Machine-learning estimates, not calculations

When a nearest-neighbor pair of selenium substituting for silicon and a Ga_Si substitution in diamond cubic Si (Fd-3m) is calculated with surrogate HSE06 (remark: shallow levels aren't counted), the CBM-referenced depth of ε(+1/0) is 0.17 eV.
We ran ML-estimated HSE06 on La substituting for Al next to Ga at a site normally held by O in α-Al2O3 (R-3c) and found that its charge-conserving binding energy for Ga_O(0) + La_Al(0) → Ga_O–La_Al(0) is 0.99 eV.
When the Te_S-V_Mo pair in bulk 2H-MoS2 is calculated with surrogate HSE06, the binding energy (positive if they attract) (between neutral defects) is 1.31 eV.
When the first-neighbour pair formed by a single Sn atom replacing Ti and the Mo_Ti substitutional defect in antiferrodistortive SrTiO3 is calculated with surrogate HSE06, the neutral binding energy is -0.13 eV.